| formula | symmetry | case | functional | isotopically pure average lattice thermal conductivity at 300 K (r2SCAN, BTE) [W/mK] |
|---|---|---|---|---|
| Rb2Ag2HfSe4 | C222 | temperature: 300 | ML-r²SCAN+rVV10 | 0.56 |